These calculated values have been blurred a little, so none is exact

Crystal, Case, Theory, Remark, Ε(+7/+5) above the valence band maximum [eV]
monoclinic HfO2, C_O-H_i pair, approximate HSE06, C_O–H_i(+7) may not be converged; C_O–H_i(+5) may not be converged, 1.57